Estimates for ideal, clean interfaces

{"formula": "Ir(001)/Ta2C(01−11) (anti-CdI2 type) stack", "xc": "ML-r²SCAN+rVV10", "remark": "this method has passed no lab check, and failed one on pairs that react", "work of separation [J/m^2]": 5.4}
{"formula": "cubic Co2MnSi(111)/tetragonal LaSF(001) interface", "xc": "ML-r²SCAN+rVV10", "remark": "this method failed a lab check: work of separation", "work of separation [J/m^2]": 1.81}
{"formula": "TaN(11-20) (P-62m)/orthorhombic GaO2H(100) interface", "xc": "ML-r²SCAN+rVV10", "remark": "this method failed a lab check: work of separation", "work of separation [J/m^2]": 1.64}
{"formula": "tetragonal PaAs2(001)/cubic YSe(100) interface", "xc": "ML-r²SCAN+rVV10", "work of separation [J/m^2]": 1.62}
{"formula": "cubic V(110)/cubic CuS2(110) interface", "xc": "ML-r²SCAN+rVV10", "work of separation [J/m^2]": 4.87}
{"formula": "W(100) (Im-3m)/cubic HfRu(110) interface", "xc": "ML-r²SCAN+rVV10", "work of separation [J/m^2]": 5.28}
{"formula": "hexagonal CaAgP(10-10)/rhombohedral KDyS2(0001) interface", "xc": "ML-r²SCAN+rVV10", "work of separation [J/m^2]": 1.14}
{"formula": "F-43m CdTe(110) on Pm-3m KHgF3(110)", "xc": "ML-r²SCAN+rVV10", "work of separation [J/m^2]": 0.83}
{"formula": "La(001) on LiGaO2(010) (β-NaFeO2 structure)", "xc": "ML-r²SCAN+rVV10", "remark": "this method failed a lab check: a work of adhesion's change between two substrates", "work of separation [J/m^2]": 2.23}
{"formula": "tetragonal W2B(101)/cubic Si(100) interface", "xc": "ML-r²SCAN+rVV10", "remark": "this method failed a lab check: work of separation", "work of separation [J/m^2]": 3.94}
{"formula": "HfO2(010) (Pbca)/rhombohedral Cr2O3(01-12) interface", "xc": "ML-r²SCAN+rVV10", "work of separation [J/m^2]": 3.08}
{"formula": "Pnma Pd3B(001) on Pm-3m TlCl(110)", "xc": "ML-r²SCAN+rVV10", "remark": "this method failed a lab check: work of separation", "work of separation [J/m^2]": 0.99}